Surrogate-model predictions

Crystal	System	Functional	Binding energy (positive if they attract) (In_La(-2) + v_La(-3) → In_La–v_La(-5)) [eV]
A-La2O3	complex formed by a substitutional indium impurity at the lanthanum site and a lanthanum vacancy defect	ML-HSE06	-0.44